Calculated results with some random noise added

approximate HSE06 gives a complex of the Sn-on-Hf substitution and La substituting for Hf at nearest-neighbour separation in monoclinic HfO2 (remark: the host may rearrange around La_Hf–Sn_Hf(+1)) a thermodynamic charge transition level (+2/+1) from the valence band of 0.14 eV.

approximate HSE06 predicts that B on the Si site paired with B replacing a Si atom in 3C-SiC (F-43m) has a transition level for 0/-1 relative to the VBM of 1.11 eV.

approximate HSE06 predicts that a complex of F substituting for O and a missing O atom in monoclinic ZrO2 (P21/c) has a fixed-charge binding energy for F_O(+1) + v_O(+1) → F_O–v_O(+2) of -0.11 eV.